compound; symmetry; case; functional; remark; (0/-) thermodynamic transition level above the valence band edge [eV]
K2Se2; #189; hydrogen at an interstitial site; ML-r2SCAN+rVV10 with HSE06 band edges; further charges may be stable; 0.85
HoAuTeS; P3m1; Mg on Ho's site; ML-HSE06; "further charges may be stable; 4f levels left out"; 0.04
MgCdTe2; P3m1; Se on Mg's site; ML-r2SCAN+rVV10 with HSE06 band edges; further charges may be stable; 1.46
La3CuGeS7; P63; Al on Ge's site; ML-r2SCAN with HSE06 band edges; further charges may be stable; 0.31
Li3Zn2SbO6; #12; silicon substitutional on antimony; ML-r2SCAN with HSE06 band edges; further charges may be stable; 1.42
ZnSe; #186; magnesium substitutional on zinc; ML-HSE06; further charges may be stable; 2.97
AlS; #190; silicon substitutional on aluminum; ML-r2SCAN with HSE06 band edges; further charges may be stable; 2.02
WSe2; P63/mmc; Se on W's site; ML-HSE06; further charges may be stable; 0.84
InSbS3; #62; carbon substitutional on antimony; ML-r2SCAN+rVV10 with HSE06 band edges; further charges may be stable; 0.76
PrOBr; #129; nitrogen substitutional on oxygen; ML-DD-RSH-CAM; "further charges may be stable; 4f levels left out"; 2.45
CsBiS2; #15; missing sulfur atom; ML-r2SCAN with HSE06 band edges; further charges may be stable; 2.27
Ba2Mg3F10; C2/m; Na on Ba's site; ML-HSE06; further charges may be stable; 1.20
MgGeO3; C2/c; Cr on Ge's site; ML-DD-RSH-CAM; further charges may be stable; 4.30
CsRb2Dy(PO4)2; #164; nitrogen substitutional on oxygen; ML-DD-RSH-CAM; "further charges may be stable; 4f levels left out"; 4.68
Ca2YSi2Bi3O12; #5; nitrogen substitutional on oxygen; ML-HSE06; further charges may be stable; 1.34
BaBi2O4; #62; arsenic substitutional on oxygen; ML-HSE06; further charges may be stable; 1.78
MgP2; #96; germanium substitutional on phosphorus; ML-DD-RSH-CAM; further charges may be stable; 1.33
Ag2Ti4O9; #12; nickel substitutional on titanium; ML-r2SCAN with HSE06 band edges; further charges may be stable; 0.91
Cu2HgSiTe2Se2; #5; nitrogen substitutional on tellurium; ML-DD-RSH-CAM; further charges may be stable; 0.06
In17GaAl18P36; #6; missing phosphorus atom; ML-HSE06; further charges may be stable; 1.58
C10H7NS; P-1; Co on C's site; ML-HSE06; further charges may be stable; 2.27
ekanite (Ca2ThSi8O20); -; niobium substitutional on thorium; ML-r2SCAN with HSE06 band edges; further charges may be stable; 6.16
BaMg3(CO3)4; #155; nickel substitutional on magnesium; ML-r2SCAN with HSE06 band edges; further charges may be stable; 5.08
Ni3W7O20; #2; missing nickel atom; ML-r2SCAN with HSE06 band edges; further charges may be stable; 0.48
SrSO4; #62; nitrogen substitutional on oxygen; ML-r2SCAN with HSE06 band edges; further charges may be stable; 2.73
Ba4AgAuO6; #63; missing silver atom; ML-DD-RSH-CAM; further charges may be stable; 1.02
LaBiAl2O6; #146; missing bismuth atom; ML-HSE06; further charges may be stable; 0.78
Ga2O3; R-3c; Th on Ga's site; ML-PBE0; further charges may be stable; 5.30
In7AlAs8; F-43m; Mg on Al's site; ML-HSE06; further charges may be stable; 0.04
AgIn3P2Se2; #115; nitrogen substitutional on phosphorus; ML-HSE06; further charges may be stable; 1.02
RbBa2(N3)5; #13; nitrogen-on-rubidium antisite; ML-HSE06; further charges may be stable; 3.10
NiAl2O4 spinel; -; nickel-on-aluminum antisite; ML-DD-RSH-CAM; further charges may be stable; 2.21